| crystal | space group | theory | shear modulus [GPa] |
|---|---|---|---|
| CoMg30O32Ti | P4/mmm, tetragonal | ML-r²SCAN+U+rVV10 | 130 |